Compound, Space group, Case, Method, Remark, Result
CuCrZrS4, P2, "N on S's site, in the growth that favours it most", ML-r²SCAN+rVV10 with HSE06 band edges, further charges may be stable, formation energy with the Fermi level at midgap 1.72 eV
amorphous Ti₁₇.₃Si₁₆O₆₆.₇, -, -, ML-r2SCAN, a learned potential made the glass, predicted Eg including tail states 3.13 eV
CaMg₂Bi₂(0001)/GeSe(100) stack, -, -, ML-r²SCAN+rVV10 with HSE06 band edges, -, VBM of the film relative to the substrate 1.23 eV
LiAt·H2O, Pmma, -, ML-r²SCAN+rVV10, -, predicted E_gap 3.26 eV
FeFrO₈W₂, #147, -, ML-r²SCAN+U, -, electron band mass 7.1 mₑ
O₁₇Ru₂Sn₂Sr₂W₂, #7, -, ML-r2SCAN, -, effective mass (holes) 8.1 mₑ
In0.8125Ga0.1875As0.5625P0.4375/CdS0.0625Se0.9375 on InP(001), -, -, ML-HSE06 + SOC, this method failed a lab check, VBM of the first layer relative to the second layer 0.57 eV
MnBe4In, P-6m2, -, ML-r2SCAN, -, G-modulus 72 GPa
amorphous SiO₂/HfO₂ interface modified by an oxide layer of 75 at.% Ca and 25 at.% P on a cation basis, -, -, ML-r2SCAN, a learned potential made the glass; this method failed a lab check; the HfO2 is largely crystalline, ΔVth -0.708 V
Cu2Si2O5, Ccc2, -, ML-r2SCAN, -, G-modulus 21.8 GPa
Be(0001)/As₂Te₃(100) Schottky contact, -, -, ML-r²SCAN+rVV10 with HSE06 band edges, this method failed a lab check, electron Schottky barrier 0.33 eV
Zn5Te4S, P3m1, -, ML-r²SCAN and r²SCAN+rVV10, -, static k value 10.2